Estimated by a model fitted to DFT

Compound; Theory; Work of separation [J/m²]
AuSn (0001) [P6_3/mmc] deposited on Nb3Te (111) [Pm-3n]; ML-estimated r2SCAN+rVV10; 3.4
Sc2O2S (0001) [P6_3/mmc] deposited on ZnTe (100) [F-43m]; ML-estimated r2SCAN+rVV10; 0.43